The numbers that follow are not calculations or measurements: all are machine-learned estimates of what the specified method would give. Some random noise has been added.

Applied to interstitial tungsten at the SiGe(110) face beneath a layer of Cd (remark: an idealized interface), surrogate DFT-r2SCAN gives the best-site segregation energy as about -1.36 eV.
The surrogate DFT-r2SCAN number for the segregation energy (minimum dopant energy over interface sites minus its energy within the semiconductor) of a single nitrogen interstitial at the plane of contact between PtGe2 (CaCl2 type) and Ge(111) (remark: an idealized interface) is about -2.2 eV.
The entry for substitutional P on the O site complexed with substitutional Br on the O site (P_O–Br_O) in quartz-type germanium(IV) oxide records the surrogate DFT-HSE06 complex binding energy for neutral pair from neutral constituents (energy cost of separating the pair) as 2.8 eV.
Surrogate DFT-HSE06 trap binding energy (last interstitial only, all species neutral, positive if trapped) for an extra tungsten atom between lattice sites attached to a monovacancy with three Bi substituted in its first shell in diamond cubic Si: about 1.31 eV.
Next is the Mo(110)-on-Nb2O5(111) (B-type pentoxide structure) interface carrying a sheet density of 1.2e15 silicon atoms per cm² (remark: this method failed a lab check: a work of adhesion's change between two substrates), where surrogate r²SCAN+rVV10 puts the interfacial work of separation (both surfaces relaxed, impurity retained by the one that binds it more strongly) at 1.2 J/m².
Within the surrogate DFT-r2SCAN approximation, the segregation energy (dopant energy at the best interface site minus that inside the semiconductor) for an extra silver atom between lattice sites sitting between the Cr (bcc) film and the Si(111) surface (remark: an idealized interface) takes the value -2.0 eV.
The surrogate DFT-HSE06 data give the binding energy for neutral defects (energy released on pairing) for a complex of Re replacing Ga and interstitial Mn in CuAu-I ordered In0.5Ga0.5As (ordered alloy phase) as about 1.7 eV.
Surrogate DFT-r2SCAN dopant segregation energy (positive if the dopant prefers the semiconductor interior to every interface site) for the titanium interstitial in the interfacial region of Tl (hcp)/SiGe(110) (remark: an idealized interface): about -1.13 eV.
For the Ca_Al-Cl_i associate in wurtzite aluminium nitride (P63mc, no. 186), the binding energy of the complex (neutral pair from neutral constituents, positive if bound) expected from surrogate DFT-HSE06 is about 1.7 eV.
Evaluating the dopant segregation energy (best interface site relative to the semiconductor interior, negative if the interface is preferred) for a single gold interstitial at the YGe/Si(100) interface (remark: an idealized interface) with surrogate DFT-r2SCAN gives -2.19 eV.
With exchange and correlation described by surrogate DFT-HSE06, the complex binding energy for neutral defects (energy cost of separating the pair) for Ru incorporated on the Ge sublattice neighboring As incorporated on the Si sublattice in zinc-blende Si0.5Ge0.5 (ordered mixed crystal) is 0.8 eV.
For the minimum segregation energy (interface minus semiconductor interior, at the most favourable site) of an extra oxygen atom between lattice sites at the interface of Si(111) with an overlayer of Mo (remark: an idealized interface), surrogate DFT-r2SCAN yields about -0.85 eV.
The surrogate DFT-r2SCAN value of the relaxed interfacial work of separation for the Ag(111)/OsB2(210) (ruthenium diboride structure) junction incorporating titanium at 5.0 atoms per nm² (remark: not checked against measurements) is about 2.23 J/m².
This section concerns interstitial lithium next to substitutional phosphorus on the oxygen site in monoclinic ZrO2, whose pair binding energy (neutral defects, energy cost of separating the pair) in surrogate DFT-HSE06 is about 2.5 eV.
For K(110) deposited over a sheet density of 3.7e14 zirconium atoms per cm² on PtSi(210) (MnP structure) (remark: this method has passed no lab check, and failed one on pairs that react), surrogate r²SCAN+rVV10 gives the relaxed separation work (lower of the values for leaving the impurity on the film or on the substrate) as 1.0 J/m².
The surrogate DFT-r2SCAN data give the segregation energy (best interface site versus semiconductor bulk, negative values favour pile-up) for an extra zirconium atom between lattice sites at the Si(111) face beneath a layer of BaGe (relaxed from COD 2311050) (remark: an idealized interface) as -0.6 eV.
Our surrogate DFT-HSE06 estimate of the pair binding energy (neutral pair from neutral constituents, isolated defects minus complex) for Sc on W's site next to interstitial F in 2H-WSe2 (P63/mmc) is 1.29 eV.
